Q: What does ML-DFT (r2SCAN) give for the barium iridium boride BaIr<sub>4</sub>B<sub>4</sub> in P4<sub>2</sub>/n?
A: The density is 13.1 g/cm³.

Task: estimate the ML-DFT (r2SCAN) result for Ti<sub>2</sub>Pd<sub>5</sub>Th intermetallic in Pbam.
Answer: density 10.5 g/cm³

Task: estimate the ML-hybrid DFT (HSE06) result for the scandium bismuth telluride ScBiTe<sub>3</sub> in R-3.
Answer: density 6.21 g/cm³

Task: estimate the ML-r²SCAN+rVV10 result for MgBi<sub>2</sub>Te<sub>5</sub>At<sub>2</sub>Ru<sub>2</sub> in Pca2<sub>1</sub>.
Answer: density 7.87 g/cm³

Task: estimate the ML-DFT (r2SCAN) result for the scandium hafnium phosphide Sc<sub>2</sub>HfP<sub>3</sub> in Cmmm.
Answer: density 5.45 g/cm³

Task: estimate the ML-DFT (r2SCAN) result for LaYIn4 in Imm2.
Answer: density 6.97 g/cm³

Task: estimate the ML-r²SCAN+rVV10 result for the lanthanum cobalt antimonide La<sub>2</sub>CoSb<sub>3</sub> in Pnma.
Answer: density 7.14 g/cm³

Task: estimate the ML-DFT (r2SCAN) result for LaAu<sub>2</sub>Zn intermetallic in Pnma.
Answer: density 11.6 g/cm³

Task: estimate the ML-DFT (r2SCAN) result for Ti<sub>10</sub>Zn<sub>9</sub>Mo<sub>2</sub>PdAu in Cmmm.
Answer: density 7.38 g/cm³

Task: estimate the ML-r²SCAN0 result for Cs<sub>3</sub>Ba<sub>2</sub>W<sub>2</sub>O<sub>8</sub>(AsO<sub>4</sub>) in P2<sub>1</sub>.
Answer: density 5.25 g/cm³

Q: What does ML-DFT (r2SCAN) give for AlSbPt<sub>14</sub> in Fm-3m?
A: The density is 19.3 g/cm³.

Task: estimate the ML-r²SCAN+U result for Ba7Fe8CrAs16O44 in Pm.
Answer: density 4.83 g/cm³